Learned estimates of DFT results for possibly hypothetical materials.

With ML-r²SCAN+rVV10, we obtain for O5SiSnZn in Pnna an estimated band gap Eg of 3.12 eV.